- Y2Ag3AuIn4 (P-4m2): ML-r²SCAN plasma frequency 5.32 eV
- Fe(110)–Ta2Si(112) interface: ML-r²SCAN+rVV10 (remark: this method failed a lab check) work of separation 4.33 J/m²
- titanium monoselenide (TiSe) (Pnma, No. 62): ML-r²SCAN+rVV10 shear modulus 70 GPa
- Ag9BS6 (P1, No. 1): ML-r²SCAN and PBEsol+U electronic permittivity 9.8
- Hf3Ga2Al4 (C2/m, No. 12): ML-r²SCAN energy of formation -0.47 eV per atom
- Pnma Sb2Se3(100) on Fm-3m CeO2(110): ML-r²SCAN+rVV10 with HSE06 band edges valence offset (film less substrate) 1.46 eV
- SnTa4O11 (P2/c), (210) surface: ML-GGA-PBEsol ionization potential 6.42 eV
- monolayer WSSe (Se side down) supported on PdTe2: ML-r²SCAN+rVV10 with HSE06 band edges (remark: this method failed a lab check) electron barrier 1.37 eV
- amorphous S80La20 oxynitride with 29% N: ML-r²SCAN (remark: a learned potential made the glass) formation energy -1.93 eV/atom
- NMoSi4 (P2), (010) surface: ML-r²SCAN adsorption energy of NH3 by r2SCAN -1.19 eV
- CsBiSiS4 (P21/c, No. 14), (0 1 0)-oriented surface, from the bulk band edges: ML-HSE ionization potential 6.15 eV
- AgPa3O8 (P-3m1, No. 164), (01-12)-oriented surface: ML-r²SCAN+rVV10 ionization potential 5.86 eV